ML-r2SCAN with HSE06 band edges gives arsenic incorporated on the tellurium sublattice in Nb3Sb2Te5 (I-43m) (at the allowed chemical potentials that minimize its formation energy) (remark: further charges may be stable) a formation energy with Fermi level in mid gap of 0.52 eV. ML-r2SCAN with HSE06 band edges predicts that Mo on Ta's site in Ta2Ni3S8 (Pbam) (in the growth that favours it most) (remark: further charges may be stable) has a formation energy with Fermi level in mid gap of 0.28 eV.